Approximate values from a learned model for real and hypothetical materials (not simulated directly)

Na3Ni2TaO6 in C2/m; ML-r2SCAN+U; splitting between the top valence band and the next same-spin band 0.003 eV
SbZnCrO5 in P21/c; ML-r2SCAN+U; splitting between the top valence band and the next same-spin band 0.003 eV
Li3GaCr2O6 in C2/m, no. 12; ML-r2SCAN+U; splitting between the top valence band and the next same-spin band 0.015 eV
Li2Re2S7 in C2/c, no. 15; ML-r2SCAN+U; splitting between the top valence band and the next same-spin band 0.006 eV